Values estimated by a neural network for possibly hypothetical materials

amorphous Nb at 3.044 g/cm³ by ML-r2SCAN+rVV10 (remark: a learned potential made the glass) => Young's modulus 181 GPa
amorphous Al58Si39Zr3 oxynitride with 33% N by ML-r2SCAN+rVV10 (remark: a learned potential made the glass) => Young's modulus 163 GPa
Nb29.4Na11.4O18.9N40.2 glass by ML-r2SCAN+rVV10 (remark: a learned potential made the glass) => Young's modulus 97 GPa
Si21.8Ti8.2Bi4.1O66 glass by ML-r2SCAN+rVV10 (remark: a learned potential made the glass) => Young's modulus 61 GPa